Estimates, from a fitted model

For each compound: ML-estimated bandgap [electron volts]; ML-estimated formation enthalpy per atom [eV/atom]; ML-estimated ε_∞; ML-estimated modulus of rigidity [gigapascals]
Zn0.95Eu0.001ClI1.049, 4.73 -1.07 3.5 7.4
Bi2SeBr2O11, 3.79 -0.57 4.2 21
Cu3Tm2CsS5 (Cmcm), 2.20 -1.44 6.2 32
AgAsY2Se6, 1.43 -1.12 9 24
BiGaNd4S9 (Aea2), 2.09 -1.77 7.2 29
SrAl0.5Cr0.5O2, 1.26 -2.91 4.6 74
LuTa2NO5, 2.63 -2.99 5.4 90
Cl4Hg3Te2Zn, 2.58 -0.76 4.9 10
ReH8Se4BrN2, 1.54 -0.27 4.7 7.7
RbGe2Br0.5Cl4.5, 3.75 -1.25 3.6 7.2
La3Ag9Pd2Se2S9, 1.21 -0.85 8 20
ZrGe0.3Si0.7O4, 6.47 -3.34 3.9 100
Sc4Ti3S11.97O0.03, 0.87 -1.81 9 33
CoBr (F-43m), 2.34 -0.48 4.7 11
AgGa0.62In0.38Te2 (I-42d), 1.15 -0.31 9 16
Zn9Nd4B6Se18S6, 2.44 -0.98 6.3 23
Cs2Ge3HgS8 (P2_12_12_1), 2.91 -0.75 4.5 11
Ba0.7Eu0.001Cl1.299I, 2.78 -2.02 3.8 9
HoNi3O3Cl3, 3.19 -1.85 3.9 31
LiCu3Si0.4Sn1.6O6, 2.21 -1.55 4.4 40
Ba8Ge4S15, 3.17 -1.71 5.0 16
Nd2Na2Si3O10, 6.04 -3.27 2.9 47
V2EuYO8 (I4_1/amd), 3.15 -3.13 3.9 48
MgGeAg2S4, 2.73 -0.66 5.3 17
Zn0.45Be0.55In2Se4, 1.91 -0.71 6.6 21
Cs2AgBi0.37Sb0.63Br6, 2.14 -1.23 4.9 9
LuBi2O4F, 2.75 -2.34 4.9 43
CuBaO2, 1.38 -1.87 5.0 38
IrSrS3, 1.07 -1.14 9 37
MgBi2S3.94Se0.06, 1.21 -0.67 9 21
Cs4B6Ge3O17, 5.51 -2.42 2.7 32
Be3As2, 1.33 -0.28 9 55